NiLi3As2 (Ibam) by ML-DFT-r2SCAN -> permittivity at 633 nm (ε1) 1